# Values estimated by a neural network for real and hypothetical materials (not calculations)

With ML-r2SCAN, we obtain for melt-quenched amorphous La$_2$O$_3$-SiO$_2$-Ta$_2$O$_5$ (molar ratio 29.8:58.2:12.1) (remark: a learned potential made the glass) a predicted gap with tail states of 4.29 eV. With ML-r2SCAN, we obtain for melt-quenched amorphous SiO$_2$-Y$_2$O$_3$-Al$_2$O$_3$ (molar ratio 97.4:1.5:1) (remark: a learned potential made the glass) a predicted gap with tail states of 5.21 eV. Calculations on amorphous Mg60Si40 oxynitride with 6% N with ML-HSE06 (remark: a learned potential made the glass) yield a predicted gap with tail states of 4.64 eV. With ML-r2SCAN+D3, we obtain for melt-quenched amorphous Te$_{67}$Se$_{25}$Si$_8$ (remark: a learned potential made the glass) a predicted gap without tail states of 1.02 eV.